Predictions of a model fitted to DFT for materials that may not exist (not first-principles results)

tetragonal BeCdSn<sub>2</sub>As<sub>4</sub> (I-4), point defect Zn<sub>Cd</sub>, under the most favorable growth conditions for the defect; ML-r2SCAN+rVV10 with HSE06 band edges (remark: further charges may be stable); E<sub>form</sub> (E<sub>F</sub> at midgap) 0.0 eV
MgTiO3 (R3c), Cl on O's site; an ML model of the study of a defect (r2SCAN, against HSE06's band edges, with one trapped carrier's self-interaction removed) (remark: further charges may be stable); defect formation energy E<sub>f</sub> (E<sub>F</sub> at midgap, most favorable chemical potentials) 1.0 eV
sulvanite-type Cu<sub>3</sub>VSe<sub>4</sub>, point defect Gd<sub>Cu</sub>, under the most favorable growth conditions for the defect; ML-r2SCAN with HSE06 band edges (remark: further charges may be stable); E<sub>form</sub> (E<sub>F</sub> at midgap) 2.4 eV
orthorhombic CaZrS<sub>3</sub> (Pnma), point defect Ca<sub>i</sub>, under the most favorable growth conditions for the defect; ML-r2SCAN with HSE06 band edges (remark: further charges may be stable); E<sub>form</sub> (E<sub>F</sub> at midgap) 1.4 eV
orthorhombic Sr<sub>2</sub>ScAlO<sub>5</sub> (Ima2), point defect H<sub>i</sub>, under the most favorable growth conditions for the defect; ML-r2SCAN with HSE06 band edges (remark: further charges may be stable); E<sub>form</sub> (E<sub>F</sub> at midgap) 1.1 eV
monoclinic Tb<sub>3</sub>ONTe<sub>2</sub> (C2/m), point defect Te<sub>O</sub>, under the most favorable growth conditions for the defect; ML-r2SCAN with HSE06 band edges (remark: further charges may be stable); E<sub>form</sub> (E<sub>F</sub> at midgap) 2.8 eV
β-NaTiO(PO<sub>4</sub>), point defect V<sub>O</sub>, under the most favorable growth conditions for the defect; ML-r2SCAN with HSE06 band edges (remark: further charges may be stable); E<sub>form</sub> (E<sub>F</sub> at midgap) -1.3 eV